Rough figures, taken from calculations and perturbed at random

With approximate HSE06, we obtain for interstitial C next to interstitial F in silicon a 0/-1 level, VBM-referenced of 1.43 eV.
With approximate r2SCAN, we obtain for migration of interstitial Si in GaAs (F-43m) (zinc-blende, charge +2) a rate-limiting migration barrier (in all three dimensions) of 0.84 eV.
With approximate HSE06, we obtain for the Si_C-N_i complex in 4H-SiC (remark: Si_C–N_i can rearrange into a lower defect) a ε(+1/-1) referenced to the valence band edge of 2.83 eV.
With approximate HSE06, we obtain for the Si_Al-Y_Al pair in alpha-Al2O3 a neutral-state association energy of 0.28 eV.
Calculations on C on O's site next to W on Hf's site in HfZrO4 (Pc) (an ordered alloy) with approximate HSE06 yield a thermodynamic 0/-1 level above the valence band of 4.57 eV.
Calculations on Ru in interstitial configuration with charge +2 in Sc2O3 (Ia-3) (bixbyite) with approximate r2SCAN (remark: At the highest saddle the closed shell isn't the lowest electronic state; If the spin changes on the way, to 2 unpaired electrons, the barrier in r2SCAN could be as low as 3.01 eV; If the spin changes on the way, to 2 unpaired electrons, the barrier in HSE06 could be as low as 3.08 eV) yield a migration barrier (in all three dimensions) of 3.87 eV.
Calculations on the -6 state of Sr(Zr) diffusing via V(Zr) in ZrO2 (P21/c) (monoclinic) with approximate r2SCAN (remark: The guest and the vacancy have formal charges of one sign, so they may repel, and be kept together only by the definition) yield an energy barrier for diffusion (excluding formation) (along [0 1 0]) of 2.64 eV.
Calculations on O substituting for F as a nearest neighbour of an extra F atom between lattice sites in cubic CaF2 with approximate HSE06 (remark: O_F–F_i(+2) has rearranged away from the named sites; O_F–F_i(+1) has rearranged away from the named sites) yield a location of ε(+2/+1) above the valence band edge of 0.23 eV.
Calculations on the P_N-V_N pair in hexagonal GaN with approximate HSE06 yield a (+1/0) level measured from the valence band maximum of 2.59 eV.
With approximate HSE06, we obtain for the Lu_Hf-Ti_Hf pair in monoclinic HfO2 a depth of the +2/+1 level below the CBM of 5.62 eV.
With approximate HSE06, we obtain for a vacancy left by a missing B atom as a nearest neighbour of Si at a site normally held by B in cubic BN a defect-pair binding energy for Si_B(+1) + v_B(0) → Si_B–v_B(+1) of 0.7 eV.
Calculations on migration of interstitial C in SnO2 (P42/mnm) (rutile, charge +4) with approximate r2SCAN yield a migration barrier (along [0 0 1]) of 0.97 eV.
With approximate HSE06, we obtain for a H_i interstitial next to an O interstitial in hexagonal La2O3 a pair binding energy (H_i(+1) + O_i(-2) → H_i–O_i(-1)) of 1.02 eV.
With approximate HSE06, we obtain for N on the O sublattice and Al at a site normally held by Ga on neighbouring sites in InGaZnO4 (P2/m) (an ordered alloy) (remark: Al_Ga–N_O(+4) has rearranged away from the named sites; Al_Ga–N_O(+4) may not be converged; N_O(+4) may not be converged) a binding energy (positive if they attract) (Al_Ga(0) + N_O(+4) → Al_Ga–N_O(+4)) of 0.22 eV.
Calculations on a complex of the Be vacancy and an O vacancy in alpha-BeO with approximate HSE06 (remark: v_Be–v_O(-4) is lower with its parts further apart; v_Be–v_O(-4) may not be converged) yield a transition level above valence band (-2/-4) of 9.35 eV.
With approximate HSE06, we obtain for the Ge_Ga-Ge_Ga pair in beta-Ga2O3 (C2/m) a complex binding energy with E_F at the host's own trapped hole's level of -0.36 eV.
With approximate HSE06, we obtain for a F atom occupying an O site next to a H atom at an interstitial site in quartz-type GeO2 a binding energy associated with F_O(-1) + H_i(+1) → F_O–H_i(0) of 1.54 eV.
Calculations on the first-neighbour pair formed by one Al atom in place of a host Mg atom and B on the Mg sublattice in rock-salt MgO with approximate HSE06 (remark: Al_Mg–B_Mg can rearrange into a lower defect) yield a neutral-state association energy of 0.99 eV.
Calculations on the La_Sr-V_Sr complex in tetragonal SrTiO3 (I4/mcm) with approximate HSE06 (remark: sensitive to the host's soft mode; the perfect host can distort, which the reference lacks) yield a binding energy (positive if they attract) (La_Sr(+1) + v_Sr(-2) → La_Sr–v_Sr(-1)) of 0.06 eV.
Calculations on the Be_B-Be_B pair in zinc-blende BAs with approximate HSE06 yield a binding energy (positive if they attract) (Fermi level at mid-gap) of -0.66 eV.
With approximate HSE06, we obtain for substitutional Mg on the In sublattice in cubic In2O3 (remark: the host may rearrange around Mg_In(+1)) a thermodynamic +1/0 level above the valence band of 0.85 eV.
Calculations on the nearest-neighbour pair of C at a site normally held by O and C occupying one O site in alpha-quartz SiO2 (P3221) with approximate HSE06 (remark: the host may rearrange around C_O–C_O(+2)) yield a pair binding energy for a Fermi level at the valence band's top of 0.81 eV.
With approximate HSE06, we obtain for the nearest-neighbour pair of the F-on-O substitution and F occupying one O site in HfSiO4 (I41/amd) a complex binding energy for total charge +2 of -0.24 eV.
With approximate HSE06, we obtain for the nearest-neighbour pair of a single N atom replacing O and the P-on-Si substitution in zircon-type ZrSiO4 (remark: the host may rearrange around N_O–P_Si(+3)) a binding energy (positive if they attract) (N_O(+2) + P_Si(+1) → N_O–P_Si(+3)) of -0.9 eV.